| formula | space group | system | functional | remark | result |
|---|---|---|---|---|---|
| Pd2GaGe | Pmmn | - | ML-r²SCAN | - | predicted band gap 0.00 eV |
| Pr4Ta3Cd6Sb12 | R-3m | - | ML-r²SCAN+rVV10 | - | Drude plasma frequency 2.27 eV |
| a-Sn₂₄.₆Bi₇In₃.₅O₆₄.₉ | - | - | ML-r²SCAN with HSE06's shift | a learned potential made the glass; this method failed a lab check | predicted Tauc band gap 2.66 eV |
| Fe₃O₄(111) contact on SiO₂(101) (I4̄2d) | - | - | ML-r²SCAN+rVV10 with HSE06 band edges | this method failed a lab check | Schottky barrier height for electrons 3.31 eV |
| Pt2SeO3 | C2/m | - | ML-r²SCAN+rVV10 | without LO-TO splitting | maximum zone-center phonon frequency (no LO-TO splitting) 610 1/cm |
| NiAl(111) contact on orthorhombic perovskite BaTiO₃(100) | - | - | ML-r²SCAN+rVV10 with HSE06 band edges | this method failed a lab check | Schottky barrier height for electrons 0.25 eV |
| Sc₆V₃Cr₂WO₁₈ | R3 | - | ML-r²SCAN+U | - | ε(0) 16.9 |
| BiOI monolayer/TaC(100) interface | - | - | ML-r²SCAN+rVV10 with HSE06 band edges | this method failed a lab check | Schottky barrier height for electrons -0.61 eV |
| CaCu₂V₂O₈ | P4̄2m | absolute temperature 300 K | ML-r²SCAN+U | - | phonon thermal conductivity of the isotopically pure crystal 2.39 W m-1 K-1 |
| a-W₂₅.₄Nb₄.₅O₃₅N₃₅ | - | - | ML-r²SCAN+rVV10 | a learned potential made the glass | density ρ 7.77 g/cc |
| FeCr2Ti3(AsO4)6 | P1 | - | ML-r²SCAN+U | - | predicted band gap 0.57 eV |
| PdSe₂ monolayer/TaS₂ interface | - | - | ML-r²SCAN+rVV10 | - | unrelaxed interfacial cleavage energy 0.31 J m⁻² |
| Ce₂CdN₂S₂ | P4₂/nmc | (104) surface | ML-r²SCAN | - | valence band maximum below the vacuum level 4.94 eV |
| FeAgSn | P6₃mc | - | ML-r²SCAN | - | shear modulus 27.0 GPa |
| Zr₂Cr₃Te₆ | C2/m | - | ML-HSE06 | - | predicted band gap 0.00 eV |
| TiZn₂Ge | P4/mmm | (212) surface | ML-PBEsol | - | work function φ 4.27 eV |
| SrCa₂PbSe₄ | P4/mmm | lead-on-strontium antisite (Pb_Sr), defect formation energy minimized over growth conditions | ML-r²SCAN with HSE06 band edges | further charges may be stable | defect formation energy E^f for a mid-gap Fermi level -0.10 eV |
| Sc₄Ag₃B₂Pd₅ | P4̄3m | - | ML-r²SCAN | - | intraband plasma energy at the r2SCAN level 2.88 eV |
| NiAs₂–Si(001) interface | - | - | ML-r²SCAN | - | interface energy 0.81 J m⁻² |
| LaCe2YN4 | P2/m | - | ML-PBEsol | - | shear modulus 82 GPa |
| Cd₂AgBr | Cmcm | - | ML-HSE06 | - | predicted band gap 0.00 eV |
| BaMgSnO4 | Imma | (103) surface, from the bulk band edges | ML-HSE06 | - | valence band maximum below the vacuum level 5.85 eV |
| lanthanum vanadate | I4₁/amd | - | ML-r²SCAN+U | - | hole mass 3.6 m₀ |
| K₃LaSi₂O₇ | P6₃/mmc | - | ML-r²SCAN | - | direction-averaged coefficient of linear thermal expansion (CLTE) at 300 K 10.6 ×10⁻⁶ K⁻¹ |